Machine-learning estimates for materials that may not exist.

crystal & space group & case & method & remark & defect formation energy at mid-gap [eV] \\
\hline
BaSr2Zr6Te3O24 & Cmmm & Zr on Te's site, in the growth that favours it most & ML-r²SCAN with HSE06 band edges & further charges may be stable & 1.65 \\